A fitted model's guesses for known or invented materials.

compound, functional, remark, result
La₀.₅Bi₀.₅InO₃/K₀.₅Ag₀.₅NbO₃ heterojunction on NdGaO₃(001), an ML model of a dielectric-dependent hybrid with spin–orbit coupling, this method failed a lab check, valence band step from K₀.₅Ag₀.₅NbO₃ to La₀.₅Bi₀.₅InO₃ 0.3 eV
β-Al0.5In0.25Ga1.25O3/β-Al1.25Ga0.75O3 on β-Al0.5Ga1.5O3(010), an ML model of a dielectric-dependent hybrid with spin–orbit coupling, this method failed a lab check, valence band step from β-Al₁.₂₅Ga₀.₇₅O₃ to β-Al₀.₅In₀.₂₅Ga₁.₂₅O₃ 0.2 eV